Estimates, from a fitted model

Columns: ML-estimated band gap [eV]; ML-estimated volume per atom V₀ [Å³]; ML-estimated polycrystalline bulk modulus [GPa]
MgErReClO4: 1.66 14.61 98
In8S1.64Te13.36: 1.00 33.2 24.4
RbSr2Ta3O10: 3.76 14.51 100
Cd0.11Zn0.89S: 3.37 20.4 75
RbAsS2: 2.41 29.3 14.4
RbAg3TiTe4: 1.30 32.2 20.2
Na0.2K2.8Sr3GaAs4: 1.20 30.6 30.5
Se2ZnGe: 1.62 23.8 33.8
KY0.65Sb0.35Te2: 1.26 34.9 27.9
Cs2RbTmCl6: 6.95 35.1 18.1
Ho3NiTeS7: 1.25 21.2 68
I41/a K0.98Tl0.02B3P2S10: 3.46 22.2 16.9
Cc Rb3Ta2PS11: 2.26 26.3 17.8
Cs3Sb0.46Bi1.54Cl9: 2.92 33.4 14.2
Rb2AgP0.92As0.08Se4: 1.93 30.7 18.9
Cu1.022Ag0.2La5.187S7.591: 2.26 23.7 70
LiNa8(B7O12)3: 5.39 10.59 39.4
Ca2Ge3PbO9: 3.87 13.33 97
RbPrSiS3.75Te0.25: 3.11 26.8 28.3
CsBr0.97N0.03O3: 5.22 20.0 16.6
NdLu2BrSe4: 1.76 26.4 52
Rb2Hg6O7: 2.29 18.49 43.9
Sb0.06GaP0.94: 2.07 20.8 84
BaCoSe2: 0.92 26.2 41.9
LaSiAgO4: 4.09 13.74 107
La2.99Y0.01CuSiS7: 2.62 22.2 68
Ca0.95Ba0.05Te: 3.69 32.6 40.6
Nd8Sm1.95Tb0.05S15: 2.22 23.5 79
Ag2CdSiSe4: 2.01 25.0 52
LaZnTeO: 2.28 22.0 61
HB3As2S10: 2.69 20.8 13.5
Cs2Ti0.07Sn0.93Br6: 2.50 35.7 10.6